Formula	Space group	System	Functional	Remark	Result
Ac3HgBi3Pt2	I4mm	neutral Bi vacancy, Bi-rich	ML-r²SCAN	-	E_form 1.6 eV
cubic Au4LiNa	F-43m, cubic	(100) facet	ML-r²SCAN	-	work function 4.0 eV
amorphous Ge34Si11Te8S47	-	-	ML-r²SCAN+D3	a learned potential made the glass	form. energy -0.3 eV atom⁻¹
monoclinic Tl2KCs3Br6	C2/m, monoclinic	-	ML-HSE	-	predicted VBM–CBM gap 4.5 eV
orthorhombic In6Sr9Na2P14	Ima2, orthorhombic	neutral Sr vacancy defect (Vac_Sr), strontium chemical potential at its upper limit	ML-r²SCAN+rVV10	-	E_form 4.7 eV
monoclinic Pt2Pd5	C2/m, monoclinic	-	ML-r²SCAN+rVV10	-	ΔEf 0.0 eV atom⁻¹
FeGe on Si (111)	-	-	ML-r²SCAN	-	specific interfacial energy 1.1 J/m²
orthorhombic ZrGe2	Fddd, orthorhombic	(311) facet	ML-DFT-LDA	-	E_surf 1.6 J/m²
orthorhombic PtPd14MnHo2Ca6	Immm, orthorhombic	-	ML-r²SCAN	4f levels left out	predicted VBM–CBM gap 0.0 eV
Au (001)/SrMoO4 (112) (scheelite type) interface	-	-	ML-r²SCAN+rVV10 with HSE06 band edges	-	n-type SBH 1.7 eV
stack of two Bi2Se5 monolayers	-	-	ML-r²SCAN+rVV10	this method failed a lab check	W_sep 0.34 J/m²
1L-arsenene in contact with NiAl (110)	-	-	ML-r²SCAN+rVV10 with HSE06 band edges	this method failed a lab check	n-type SBH 0.7 eV
monoclinic Sb2S3O12	P21/c, monoclinic	substitutional N impurity at the O site (N_O), under the most favorable growth conditions for the defect	ML-r²SCAN with HSE06 band edges	further charges may be stable	E_form (EF at midgap) 2.0 eV
Zr2Sb2O7	C2/c	-	ML-r²SCAN	-	low-frequency dielectric constant 25
rhombohedral MgNa2Rb2P2	R-3m, rhombohedral	-	ML-HSE	-	predicted VBM–CBM gap 1.3 eV
CuInS2 (110) on a trigonal Si3N4 (10-10) substrate	-	-	ML-r²SCAN+rVV10	this method failed a lab check	ideal work of separation 1.6 J/m²